Estimated by a model fitted to DFT

Calculations on P63/mmc Ta2GaC(0001) on Immm Li2PdO2(001) with estimated r²SCAN+rVV10 (remark: this method failed a lab check: work of separation) yield a work of separation of 2.8 J/m².
Calculations on ScAs(100) [Fm-3m] grown on K(110) [Im-3m] with estimated r²SCAN+rVV10 yield a work of separation of 0.7 J/m².
With estimated r²SCAN+rVV10, we obtain for Mo3Si(100) [Pm-3n] grown on Ir(100) [Fm-3m] a work of separation of 5.4 J/m².
Calculations on TbMg(100) [Pm-3m] grown on Zr5Te4(110) [I4/m] with estimated r²SCAN+rVV10 yield a work of separation of 1.8 J/m².
Calculations on Pt(100) [Fm-3m] grown on RuB2(001) [Pmmn] with estimated r²SCAN+rVV10 yield a work of separation of 4.9 J/m².
With estimated r²SCAN+rVV10, we obtain for VNi3(112) [I4/mmm] grown on Nb(110) [Im-3m] a work of separation of 4.8 J/m².
With estimated r²SCAN+rVV10, we obtain for Zn(0001) on YF3(111) (β-YF3 structure) (remark: this method failed a lab check: a work of adhesion's change between two substrates) a work of separation of 0.3 J/m².
Calculations on ScSe(100) [Fm-3m] grown on Au(111) [Fm-3m] with estimated r²SCAN+rVV10 yield a work of separation of 1.8 J/m².
Calculations on ThGe(100) [Fm-3m] grown on Pt2Si(100) [I4/mmm] with estimated r²SCAN+rVV10 yield a work of separation of 2.6 J/m².
With estimated r²SCAN+rVV10, we obtain for WC(10-11) [P-6m2] grown on YSi2(11-20) [P6/mmm] a work of separation of 3.1 J/m².
Calculations on Pm-3m Pd3Sn(100) on P-3m1 Sc2C(01-11) with estimated r²SCAN+rVV10 yield a work of separation of 3.3 J/m².
With estimated r²SCAN+rVV10, we obtain for LaPb3(110) [Pm-3m] grown on Ti2Se(100) [Pnnm] a work of separation of 2.1 J/m².
With estimated r²SCAN+rVV10, we obtain for Zr5Si3(0001) [P6_3/mcm] grown on InSe(0001) [R3m] (remark: this method failed a lab check: work of separation) a work of separation of 2.2 J/m².
With estimated r²SCAN+rVV10, we obtain for P-6m2 MoP(10-10) on P4/mmm K2PtCl4(001) (remark: this method failed a lab check: work of separation) a work of separation of 0.2 J/m².
Calculations on MgCl2(0001) [P-3m1] grown on PtF4(010) [Fdd2] with estimated r²SCAN+rVV10 yield a work of separation of 0.2 J/m².
With estimated r²SCAN+rVV10, we obtain for the interface between Ni(001) and Ta-terminated 211 MAX-type Ta2AlC(0001) (remark: this method has passed no lab check, and failed one on pairs that react) a work of separation of 5.4 J/m².
Calculations on TiGa3(112) [I4/mmm] grown on RbI(100) [Fm-3m] with estimated r²SCAN+rVV10 (remark: this method failed a lab check: work of separation) yield a work of separation of 0.5 J/m².
Calculations on Zr3Si(110) [P4_2/n] grown on LaRh2(100) [Fd-3m] with estimated r²SCAN+rVV10 yield a work of separation of 3.8 J/m².
With estimated r²SCAN+rVV10, we obtain for WC(11-20) [P-6m2] grown on ZnAl2O4(111) [Fd-3m] (remark: this method failed a lab check: work of separation) a work of separation of 3.3 J/m².
With estimated r²SCAN+rVV10, we obtain for Nb2Se(001) [C2/m] grown on TiS2(0001) [P-3m1] (remark: this method failed a lab check: work of separation) a work of separation of 0.9 J/m².
Calculations on Zr5Si3(10-10) [P6_3/mcm] grown on LaScO3(001) [Pnma] with estimated r²SCAN+rVV10 (remark: this method failed a lab check: work of separation) yield a work of separation of 2.4 J/m².
With estimated r²SCAN+rVV10, we obtain for Ni3B(001) [Pnma] grown on V2C(010) [Pbcn] a work of separation of 5.7 J/m².
Calculations on HfC(100) [Fm-3m] grown on Y2C3(110) [I-43d] with estimated r²SCAN+rVV10 yield a work of separation of 2.1 J/m².
Calculations on ZnO(11-20) [P6_3mc] grown on K2HgO2(001) [I4/mmm] with estimated r²SCAN+rVV10 yield a work of separation of 0.9 J/m².
Calculations on Mo(111) [Im-3m] grown on ScPt(110) [Pm-3m] with estimated r²SCAN+rVV10 yield a work of separation of 3.2 J/m².
Calculations on P-6m2 TaN(10-11) on P-3m1 La2O2S(0001) with estimated r²SCAN+rVV10 (remark: this method failed a lab check: work of separation) yield a work of separation of 2.1 J/m².
With estimated r²SCAN+rVV10, we obtain for the interface between Be(0001) and delafossite-type PdCoO2(01−11) (remark: this method has passed no lab check, and failed one on pairs that react) a work of separation of 3.5 J/m².
Calculations on TbTe(100) [Fm-3m] grown on InP(100) [F-43m] with estimated r²SCAN+rVV10 (remark: this method failed a lab check: work of separation) yield a work of separation of 1.3 J/m².
With estimated r²SCAN+rVV10, we obtain for ZrNi3(0001) [P6_3/mmc] grown on Cu(100) [Fm-3m] a work of separation of 3.6 J/m².
With estimated r²SCAN+rVV10, we obtain for B13C2(01-12) [R-3m] grown on Cu2ZnSnS4(001) [I-4] (remark: this method failed a lab check: work of separation) a work of separation of 2.8 J/m².
With estimated r²SCAN+rVV10, we obtain for Ta3B2(111) [P4/mbm] grown on MgGeAs2(110) [I-42d] (remark: this method failed a lab check: work of separation) a work of separation of 2.7 J/m².
Calculations on Ru(10-10) [P6_3/mmc] grown on Co(10-11) [P6_3/mmc] with estimated r²SCAN+rVV10 yield a work of separation of 4.8 J/m².